# Approximate values from a learned model for materials that may not exist (not first-principles results)

CrCu$_3$Ge$_2$O$_9$ [P2/c] by ML-r²SCAN+U -> enthalpy of formation -1.45 eV per atom
PoS$_2$ [Pnnm] by ML-r²SCAN+rVV10 -> enthalpy of formation -0.03 eV per atom
copper chromium oxide (Cu$_6$CrO$_8$) [Pm-3], (1 1 1) facet, from the bulk band edges by ML-HSE -> E$_{vac}$ − E$_{VBM}$ 6.38 eV
gadolinium ruthenium tungsten oxide (Gd$_{15}$RuW$_8$O$_{48}$) [P2] by ML-r²SCAN -> compression modulus 152 GPa